Neural-network predictions for known or invented materials (not calculations)

Q: What does ML-r²SCAN give for Ge and La on each other's sites in La3CuGeSe7 (P63) (charge: 0)?
A: The antisite pair formation energy (nearby sites) is 2.6 eV.

Q: What does ML-r²SCAN+rVV10 with HSE06 band edges give for ML antimonene/Ga(010) (remark: this method failed a lab check)?
A: The n-SBH is 0.8 eV.

Q: What does ML-r²SCAN+rVV10 give for Al(100) [Fm-3m] grown on DyH2(111) [Fm-3m] (remark: this method failed a lab check)?
A: The interface separation energy is 1.6 J m-2.

Q: What does ML-r²SCAN give for tetragonal SiZnF6 (P41212, tetragonal)?
A: The electron effective mass is 0.6 m_0.

Task: estimate the ML-r²SCAN result for orthorhombic Mn3Pd2 (Pmmm, orthorhombic).
Answer: ħω_p 3.0 eV

Q: What does ML-r²SCAN+rVV10 give for rhombohedral K3MgIn3I8 (R-3m, rhombohedral)?
A: The effective mass of a hole (m*_h) is 1.3 m_0.

Q: What does ML-HSE06 give for PdGaY (Pca21)?
A: The estimated VBM–CBM gap is 0.0 eV.

Task: estimate the ML-r²SCAN+rVV10 with HSE06 band edges result for Na2Se(111) [Fm-3m] deposited on GeS(100) [Pnma].
Answer: ΔE_v (Na2Se relative to GeS) -0.2 eV

Q: What does ML-r²SCAN+rVV10 give for AgScSe2(10-12) [P-3m1] grown on BaSe(100) [Fm-3m] (remark: this method failed a lab check)?
A: The interface separation energy is 0.7 J m-2.

Q: What does ML-r²SCAN give for hexagonal K9Ba2Y3Si6O23 (P63/mmc, hexagonal)?
A: The static relative permittivity is 11.

Q: What does ML-HSE06 give for a Ti vacancy in monoclinic Ti2Rh2BiSb (Pm, monoclinic) (remark: further charges may be stable)?
A: The (+/0) charge transition level above the VBM is 0.2 eV.

Q: What does ML-r²SCAN give for orthorhombic Ti3WC4 (Cmmm, orthorhombic)?
A: The rigidity modulus is 222 GPa.

Task: estimate the ML-r²SCAN result for monoclinic Sr2CaAlN3 (P21/c, monoclinic).
Answer: rigidity modulus 41 GPa

Task: estimate the ML-r²SCAN result for monoclinic Ca2PdGaN (P21/m, monoclinic).
Answer: estimated VBM–CBM gap 0.0 eV

Task: estimate the ML-r²SCAN result for the (001) facet of orthorhombic BaGaHg (Pbcm, orthorhombic).
Answer: surface energy per unit area 0.5 J m-2

Task: estimate the ML-r²SCAN result for orthorhombic DyAu2ScO2Se2 (Ama2, orthorhombic).
Answer: static relative permittivity 24

Task: estimate the ML-r²SCAN result for the Au host with Ga solute at T = 600 K.
Answer: grain boundary segregation free energy -0.3 eV

Task: estimate the ML-r²SCAN+rVV10 with HSE06 band edges result for BiVO4(010) [Pbcn] deposited on SrMoO4(112) [I41/a].
Answer: ΔE_v (BiVO4 relative to SrMoO4) 0.5 eV

Task: estimate the ML-r²SCAN result for orthorhombic Ra2PdO3 (Immm, orthorhombic).
Answer: heat of formation -2.1 eV/atom

Task: estimate the ML model of a learned potential result for a-Ga14Ge44S20Sb22.
Answer: dens. 4.8 g cm⁻³

Task: estimate the ML-r²SCAN with hybrid band edges result for a-Nb0.8Ti0.2O2.4 in contact with GaN (remark: a learned potential made the glass; this method failed a lab check).
Answer: electron injection barrier 0.8 eV

Q: What does ML-HSE06 + spin-orbit coupling give for the interface of In0.25Ga0.75As0.8125P0.1875 with Pt, coherently strained to (001)-oriented Si0.75Ge0.25 (remark: this method failed a lab check)?
A: The ΔE_c (Pt relative to In0.25Ga0.75As0.8125P0.1875) is -0.1 eV.

Task: estimate the ML-r²SCAN result for VPt3O (P-3m1).
Answer: estimated VBM–CBM gap 0.0 eV

Q: What does ML-r²SCAN give for monoclinic AlMo3O6 (C2/m, monoclinic)?
A: The estimated VBM–CBM gap is 0.1 eV.

Task: estimate the ML-r²SCAN result for the (01-12) facet of rhombohedral Fe3Co2Ni3 (R-3m, rhombohedral).
Answer: surface energy per unit area 2.5 J m-2

Q: What does ML-r²SCAN give for bismuth dissolved at low concentration in fcc germanium?
A: The heat of solution with respect to the pure elemental solute is 1.3 eV.

Q: What does ML-PBEsol + spin-orbit coupling give for tetragonal Sn3Se4 (P4/mmm, tetragonal)?
A: The ρ(300 K) is 61 μΩ cm.

Task: estimate the ML model of the study of a defect (r²SCAN+rVV10, against HSE06's band edges) result for an interstitial Be atom in monoclinic Cu2ZnGeTe3S (Cm, monoclinic) (remark: further charges may be stable).
Answer: ΔH_f of the defect at E_F = E_VBM + E_g/2 in its most favorable growth limit 2.6 eV

Task: estimate the ML-r²SCAN+U result for AgVTeO6 (Cc).
Answer: bulk elastic modulus 97 GPa

Task: estimate the ML-r²SCAN+rVV10 result for orthorhombic BaSrMgAs2 (Cmc21, orthorhombic) (at 300 K).
Answer: κ_L (isotopically pure) 2.4 W/mK

Q: What does ML-r²SCAN give for cubic CuCd26Te26Br (F-43m, cubic)?
A: The rigidity modulus is 13 GPa.

Task: estimate the ML-HSE06 on a learned potential's paths result for Cu migration by the vacancy mechanism in Cu2Bi2S5 (P21/c) (charge: 2, path: the easiest).
Answer: migration energy 0.9 eV